Properties predicted by machine learning for possibly hypothetical materials

[ML-HSE06 + spin-orbit coupling] Sn/Ge0.1875Si0.8125 heterojunction, strained to Si0.875Ge0.125 (001) (remark: this method failed a lab check): barrier height for electrons going from Sn to Si0.8125Ge0.1875 = -0.16 eV